amorphous Si0.8P0.13Hf0.07O2.065
functional: ML-r2SCAN+rVV10
remark: a learned potential made the glass
volumetric mass density: 2.62 g cm⁻³